Estimates for ideal, clean interfaces

ML-estimated r2SCAN+rVV10 run on hexagonal Re(10-10)/trigonal TiS2(0001) interface (remark: this method failed a lab check: work of separation) finished: W_sep = 2.26 J/m2
ML-estimated r2SCAN+rVV10 run on Fm-3m K2Se(111) on P42/mnm MgF2(101) finished: W_sep = 0.34 J/m2
ML-estimated r2SCAN+rVV10 run on face-centered cubic Ag(110)/hcp Os(0001) interface finished: W_sep = 2.95 J/m2
ML-estimated r2SCAN+rVV10 run on Pm-3m TaIr3(111) on I4/mcm Mo5Ge3(101) finished: W_sep = 4.7 J/m2
ML-estimated r2SCAN+rVV10 run on HfSi(111) (FeB type)/Fe(110) interface (remark: this method has passed no lab check, and failed one on pairs that react) finished: W_sep = 3.8 J/m2
ML-estimated r2SCAN+rVV10 run on cubic TiCoSb(100)/cubic LiI(100) interface finished: W_sep = 1.06 J/m2
ML-estimated r2SCAN+rVV10 run on tetragonal AgGaSe2(101)/rhombohedral CsICl2(10-11) interface finished: W_sep = 0.49 J/m2
ML-estimated r2SCAN+rVV10 run on B2 TiTc(100)/rhombohedral KPrS2(10-14) interface (remark: this method failed a lab check: work of separation) finished: W_sep = 1.67 J/m2
ML-estimated r2SCAN+rVV10 run on Fm-3m Pd(110) on Pnma GeSe(100) (remark: this method failed a lab check: work of separation) finished: W_sep = 2.6 J/m2
ML-estimated r2SCAN+rVV10 run on orthorhombic Ag3Sn(100)/D03 LaMg3(111) interface finished: W_sep = 1.94 J/m2
ML-estimated r2SCAN+rVV10 run on hcp Er(0001)/hexagonal ZrNi3(10-11) interface finished: W_sep = 4.15 J/m2
ML-estimated r2SCAN+rVV10 run on tetragonal Ta3B2(100)/orthorhombic ZrPtGe(001) interface finished: W_sep = 3.7 J/m2